| Compound | Method | Remark | Density [g/cm³] |
|---|---|---|---|
| amorphous In0.18Sb0.26Te0.27Se0.29 | ML-r²SCAN+rVV10 | a learned potential made the glass | 5.7 |